# A fitted model's guesses for possibly hypothetical materials

Crystal & Space group & System & Theory & Result \\
\hline
Ba6La3Al2InSe10S5 & Cmc21 & evaluated at temperature T = 300 K & ML-r²SCAN+rVV10 & κL (isotopically pure) 1.06 W/(m·K) \\
Ta10Nb5Co3Ir12 & P4/mmm & - & ML-r2SCAN & predicted VBM–CBM gap 0.00 eV \\